Surrogate-model predictions

titanium digermanide (001) [Fddd]/copper (111) [Fm-3m] was studied in surrogate r2SCAN+rVV10, where its ideal work of separation (W_sep) equals 2.92 J m⁻².

Ba2HfS4 (001) [I4/mmm]/bismuth oxyselenide (112) [I4/mmm] was studied in surrogate r2SCAN+rVV10, where its ideal work of separation (W_sep) equals 0.55 J m⁻².

HgCdTe2 (001) [P-4m2] [zincblende (100)]/barium selenide (100) [Fm-3m] was studied in surrogate r2SCAN+rVV10, where its ideal work of separation (W_sep) equals 0.48 J m⁻².

Within surrogate r2SCAN+rVV10, magnesium germanium phosphide (001) [I-42d]/lithium orthotantalate (001) [C2/c] is found to have an ideal work of separation (W_sep) of 0.78 J m⁻².